Estimated by a model fitted to DFT

## w-AlN, Y on the Al sublattice directly beside one Sr atom in place of a host Al atom
surrogate HSE06 results
remark: shallow levels aren't counted
0/-1 charge-state transition energy above the VBM: 1.27 eV

## polar orthorhombic HfO2 (space group Pca21), F on O's site next to La on Hf's site
surrogate HSE06 results
remark: shallow levels aren't counted
transition level above valence band (0/-2): 5.49 eV

## InGaZnO4 (space group P2/m), Re replacing a Zn atom next to an O interstitial, an ordered alloy
surrogate HSE06 results
remark: shallow levels aren't counted
(+4/+3) level measured from the valence band maximum: 0.77 eV

## alpha-quartz SiO2 (space group P3221), nearest-neighbor pair of a Li interstitial and Al replacing a Si atom
ML-predicted HSE06 results
remark: shallow levels aren't counted
thermodynamic charge transition level (0/-2) from the valence band: 7.54 eV

## rutile SnO2 (space group P42/mnm), single Se atom replacing O in the first coordination shell of a vacancy on the Sn sublattice
ML-estimated HSE06 results
remark: shallow levels aren't counted
+4/+3 level, VBM-referenced: 0.51 eV

## zinc-blende InP (space group F-43m), nearest-neighbour configuration of one In atom in an interstitial position and an interstitial Co atom
ML-predicted HSE06 results
remark: shallow levels aren't counted
+1/0 charge-state transition energy above the VBM: 1.3 eV

## zinc-blende GaAs, single Ga vacancy immediately neighbouring the Ni interstitial
ML-predicted HSE06 results
remark: shallow levels aren't counted
-1/-2 charge-state transition energy above the VBM: 0.9 eV

## β-Si3N4, nearest-neighbour configuration of one Cd atom in place of a host Si atom and the La_Si substitutional defect
ML-HSE06 results
remark: shallow levels aren't counted
thermodynamic 0/-1 level above the valence band: 1.09 eV

## hafnon (HfSiO4), Nb-on-Hf substitution as a nearest neighbour of a vacancy on the Si sublattice
surrogate HSE06 results
remark: shallow levels aren't counted
0/-3 charge-state transition energy above the VBM: 2.69 eV

## 2H-WSe2, Fe replacing a W atom beside Al substituting for W
ML-HSE06 results
remark: shallow levels aren't counted
energy of the -2/-3 transition above the valence band top: 1.07 eV

## cubic BAs (space group F-43m), interstitial N atom immediately neighbouring the Ge-on-B substitution
estimated HSE06 results
remark: shallow levels aren't counted
ε(+1/0) referenced to the valence band edge: 0.1 eV

## molybdenite (MoS2) (space group P63/mmc), Li on Mo's site next to interstitial Be
estimated HSE06 results
remark: shallow levels aren't counted
transition level above valence band (0/-1): 0.43 eV

## wurtzite BeO, Cr_i interstitial beside lithium in place of one beryllium atom
ML-estimated HSE06 results
remark: shallow levels aren't counted
transition level above valence band (+1/0): 4.72 eV

## B3 AlAs, complex of Sr in place of one Al atom and a H interstitial
estimated HSE06 results
remark: shallow levels aren't counted
thermodynamic charge transition level (+1/0) from the valence band: 0.16 eV

## rutile GeO2, Na on Ge's site next to P on O's site
ML-estimated HSE06 results
remark: shallow levels aren't counted
thermodynamic -3/-4 level above the valence band: 3.62 eV

## silicon, Au in place of one Si atom next to Pd replacing a Si atom
estimated HSE06 results
remark: shallow levels aren't counted
transition level above valence band (+1/0): 0.33 eV

## rhombohedral LaAlO3, interstitial Cr beside W substituting for La
ML-estimated HSE06 results
remark: shallow levels aren't counted
transition level above valence band (+5/+4): 2.02 eV

## wurtzite GaN, interstitial Ga atom adjacent to a vacant N site
estimated HSE06 results
remark: shallow levels aren't counted
ε(+2/+1) referenced to the valence band edge: 2.4 eV

## 4H-SiC, nearest-neighbor pair of F substituting for C and B in place of one Si atom
estimated HSE06 results
remark: shallow levels aren't counted
+1/0 thermodynamic level (from VBM): 1.9 eV

## α-Al2O3, S_O-W_Al complex
ML-estimated HSE06 results
remark: shallow levels aren't counted
E(-1/-2) − E_VBM: 7.21 eV

## tetragonal SrTiO3, Mo on the Sr site paired with Si replacing a Ti atom
estimated HSE06 results
remark: shallow levels aren't counted
transition level above valence band (+3/+2): 1.71 eV

## cubic Sc2O3 (space group Ia-3), vanadium interstitial complexed with nitrogen incorporated on the oxygen sublattice
ML-estimated HSE06 results
remark: shallow levels aren't counted
(2+/+) CTL above the VBM: 3.1 eV

## monoclinic ZrO2, extra, interstitial C atom beside Al replacing a Zr atom
ML-predicted HSE06 results
remark: shallow levels aren't counted
transition level above valence band (+3/+1): 3.02 eV

## cubic diamond (C), H interstitial next to a single P atom replacing C
ML-predicted HSE06 results
remark: shallow levels aren't counted
transition level above valence band (+2/+1): 0.53 eV

## A-type La2O3, N in place of one O atom beside C in place of one La atom
ML-estimated HSE06 results
remark: shallow levels aren't counted
0/-2 thermodynamic level (from VBM): 4.1 eV

## cuprite Cu2O, nearest-neighbor pair of Zn replacing a Cu atom and substitutional Al on the Cu sublattice
surrogate HSE06 results
remark: shallow levels aren't counted
thermodynamic +1/0 level above the valence band: 1.63 eV

## SiGe, ordered as zinc blende (the real alloy is random), S occupying one Si site next to O occupying one Si site
estimated HSE06 results
remark: shallow levels aren't counted
+2/+1 level relative to the VBM: 0.33 eV

## zinc-blende GaSb, V_Ga vacancy paired with interstitial Cu
ML-estimated HSE06 results
remark: shallow levels aren't counted
transition level above valence band (-1/-2): 0.16 eV

## beta-Ga2O3 (space group C2/m), complex of the As_O substitutional defect and a single Ga interstitial at nearest-neighbour separation
ML-HSE06 results
remark: shallow levels aren't counted
(+2/0) level measured from the valence band maximum: 4 eV

## anatase (TiO2), P_Ti substitutional defect and an empty O lattice site on neighbouring sites
ML-HSE06 results
remark: shallow levels aren't counted
+3/+1 level relative to the VBM: 3.36 eV

## sinoite (Si2N2O), nitrogen in place of one oxygen atom paired with a V_N vacancy
surrogate HSE06 results
remark: shallow levels aren't counted
+2/+1 level, VBM-referenced: 1 eV

## bixbyite In2O3, Hf_In-C_i complex
estimated HSE06 results
remark: shallow levels aren't counted
ε(+5/+3) − E_V: 1.29 eV